At the ML-r2SCAN shifted to the HSE06 gap level, K₅TcO₆ [#12] shows a predicted onset above band gap of 0.148 eV.
At the ML-r2SCAN+U shifted to the HSE06 gap level, BaPdP2O7 [P-1] shows a predicted onset above band gap of 0.461 eV.
At the ML-r2SCAN+rVV10 shifted to the HSE06 gap level, CsInO [#14] shows a predicted onset above band gap of 0.336 eV.
At the ML-r2SCAN+rVV10 shifted to the HSE06 gap level, Rb₃TaTe₃S [#160] shows a predicted onset above band gap of 0.037 eV.
At the ML-r2SCAN+U shifted to the HSE06 gap level, KNa2CrBr6 [R3] shows a predicted onset above band gap of 0.056 eV.
According to ML-r2SCAN shifted to the HSE06 gap, CaBPO₅ [#6] has a predicted onset above band gap of 0.832 eV.
At the ML-r2SCAN shifted to the HSE06 gap level, Ba₂Al₂O₅ [#2] shows a predicted onset above band gap of 0.444 eV.
At the ML-r2SCAN+rVV10 shifted to the HSE06 gap level, CsSrPuCl₆ [#1] shows a predicted onset above band gap of 1.608 eV.
At the ML-r2SCAN shifted to the HSE06 gap level, Li₁₇Al₅O₁₆ [#8] shows a predicted onset above band gap of 0.296 eV.
At the ML-r2SCAN shifted to the HSE06 gap level, LiBa₃Pu₂O₉ [#8] shows a predicted onset above band gap of 0.090 eV.
At the ML-r2SCAN shifted to the HSE06 gap level, NaSr₄B₃N₆ [#229] shows a predicted onset above band gap of 1.175 eV.
At the ML-r2SCAN+rVV10 shifted to the HSE06 gap level, Ca₁₆ZnCd₇Bi₈Sb₈ [#36] shows a predicted onset above band gap of 0.272 eV.
According to ML-r2SCAN shifted to the HSE06 gap, SrAuH5 [Pbcm] has a predicted onset above band gap of 0.454 eV.
At the ML-r2SCAN shifted to the HSE06 gap + SOC level, TlAgTeI₆ [#149] shows a predicted onset above band gap of 0.146 eV.
According to ML-r2SCAN+rVV10 shifted to the HSE06 gap, ScHBrCl [#186] has a predicted onset above band gap of 0.147 eV.
At the ML-r2SCAN shifted to the HSE06 gap + SOC level, Ti2Ni2SbBi [C2/m] shows a predicted onset above band gap of 0.343 eV.
According to ML-r2SCAN+U shifted to the HSE06 gap, NiPt(BO₃)₂ [#148] has a predicted onset above band gap of 0.146 eV.
At the ML-r2SCAN+rVV10 shifted to the HSE06 gap level, C₁₃H₁₄Cl₂SZr [#2] shows a predicted onset above band gap of 0.046 eV.
At the ML-r2SCAN shifted to the HSE06 gap level, K₃Gd₃PdO₈ [#166] shows a predicted onset above band gap of 0.555 eV.
At the ML-r2SCAN+U shifted to the HSE06 gap level, LiMnCl₃ [#221] shows a predicted onset above band gap of 0.350 eV.
According to ML-r2SCAN shifted to the HSE06 gap, NaPuF₅ [#15] has a predicted onset above band gap of 0.362 eV.
At the ML-r2SCAN shifted to the HSE06 gap level, Na₆ZnBr₈ [#225] shows a predicted onset above band gap of 0.125 eV.
At the ML-r2SCAN+rVV10 shifted to the HSE06 gap level, ReCl₃F [#51] shows a predicted onset above band gap of 0.183 eV.
At the ML-r2SCAN+rVV10 shifted to the HSE06 gap level, Ga₆Si₃SeS₂ [#2] shows a predicted onset above band gap of 0.236 eV.
At the ML-r2SCAN shifted to the HSE06 gap level, CsNiPdF₅ [#74] shows a predicted onset above band gap of 0.628 eV.
At the ML-r2SCAN shifted to the HSE06 gap level, Ba₂LuNpO₆ [#225] shows a predicted onset above band gap of 0.400 eV.
At the ML-r2SCAN+rVV10 shifted to the HSE06 gap level, LaSCl [#62] shows a predicted onset above band gap of 0.569 eV.
At the ML-r2SCAN+rVV10 shifted to the HSE06 gap level, C₂H₂N₄O₁₂ [#14] shows a predicted onset above band gap of 0.075 eV.
According to ML-r2SCAN shifted to the HSE06 gap, Cs₈SF₆ [#148] has a predicted onset above band gap of 0.327 eV.
At the ML-r2SCAN shifted to the HSE06 gap level, MgMnPH [#129] shows a predicted onset above band gap of 0.337 eV.
At the ML-r2SCAN shifted to the HSE06 gap + SOC level, CsRbBr2 [P4/mmm] shows a predicted onset above band gap of 0.064 eV.
According to ML-r2SCAN shifted to the HSE06 gap, Zn₄Co₆O₁₂S [#217] has a predicted onset above band gap of 0.086 eV.